However they are worded, all statements below give machine-learned estimates of the named method's results, not calculations or measurements. Some random noise has been added.

The neutral-pair binding energy (positive when the pair is more stable than its separate neutral parts) for Br on the O sublattice and C occupying one Zr site side by side in Hf0.5Zr0.5O2 in hafnia's polar orthorhombic form, with Hf and Zr in alternate (001) planes, according to ML-HSE06, is 1.6 eV.
The predicted film-substrate work of separation (including relaxation, with the impurity remaining on the surface where it is more stable) for the Ta(110)/baddeleyite-type HfO2(-111) junction incorporating a sheet density of 9.2e14 Mg atoms per cm² (remark: not checked against measurements), using ML-r2SCAN, is 1.04 J/m2.
For interstitial B next to the Re_Si substitutional defect in Si, the ML-HSE06 pair dissociation energy (energy needed to split the neutral pair into isolated neutral defects) is about 2.4 eV.
We report the ML-HSE06 defect-defect binding energy for P substituting for Te and the Ti_i defect on neighbouring sites in CdTe (F-43m) (remark: all defects neutral) as 2.5 eV.
For reference, the ML-HSE06 binding energy (cost of moving the two defects far apart, all species neutral) for a complex of the Li_Ge substitutional defect and the Na_i defect at nearest-neighbour separation in SiGe (F-43m) is 2.2 eV.
Going by ML-r2SCAN, the interface segregation energy for the Zn/Ge(001) interface with Se on a host lattice site (remark: an idealized interface) should be -3.03 eV.
In ML-r2SCAN, the minimum segregation energy (interface minus semiconductor interior, at the most favourable site) associated with the Pd interstitial at the plane of contact between V5Si3 and SiGe(001) (remark: an idealized interface) is -2.19 eV.
Method: ML-r2SCAN; property: work of separation after relaxation; structure: the Pb(001)-on-MnP-type NiSi(111) interface carrying O at a coverage of 1.33 ML (remark: not checked against measurements); value: about 0.5 J/m².
Here the association energy (energy released on pairing, with all species neutral) for substitutional Si on the P site with a single N atom replacing P as its nearest neighbour in GaP (F-43m) is given by ML-HSE06 as 0.24 eV.
The entry for O occupying one S site directly beside a single Mn atom replacing W in bulk 2H-WS2 records the ML-HSE06 defect binding energy (pair and separate parts all uncharged, positive means bound) as about 0.1 eV.
In the case of the Ni interstitial at the Ge(001) face beneath a layer of FeGe (remark: an idealized interface), the best-site segregation energy from ML-r2SCAN is -1.5 eV.
